Note: every value here is a machine-learned estimate of the named method's result; none was calculated or measured. Some random noise has been added.

The ML-predicted r2SCAN number for the best-site segregation energy (interface minus semiconductor interior) of one N atom in place of a host Si atom sitting between the Sb (arsenic type) film and the Si(111) surface (remark: an idealized interface) is -0.9 eV.
The short answer is that the ML-predicted r2SCAN segregation energy (minimum dopant energy over interface sites minus its energy within the semiconductor) for N at an interstitial site located at the Si(110)/TiAl2 boundary (remark: an idealized interface) is about -2.4 eV.
The predicted segregation energy (negative when the best interface site is more stable than a site inside the semiconductor) for an interstitial C atom where VPd3 (relaxed from COD 2311010) meets SiGe(001) (remark: an idealized interface), using ML-predicted r2SCAN, is -1.7 eV.
The segregation energy per atom (most stable interface position minus a position inside the semiconductor) obtained with ML-predicted r2SCAN for CaSi on SiGe(001) with a single B atom replacing Si at the interface (remark: an idealized interface) is 0.1 eV.
Going by ML-predicted r2SCAN, the segregation energy (dopant energy at the best interface site minus that inside the semiconductor) for Be at a site normally held by Ge located at the Ge(001)/ErSi boundary (remark: an idealized interface) should be about -0.89 eV.
Estimated segregation energy per atom (most stable interface position minus a position inside the semiconductor) for an interface between Pt2Sn3 and Si(110) containing one Be atom in place of a host Si atom (remark: an idealized interface) (ML-predicted r2SCAN): about -1.3 eV.
